Estimated by a model fitted to DFT

{"formula": "HfO2", "sg": "Pca21", "case": "complex of C substituting for O and a K atom at an interstitial site", "xc": "surrogate HSE06", "remark": "shallow levels aren't counted", "+1/-1 thermodynamic level (from VBM) [eV]": 2.97}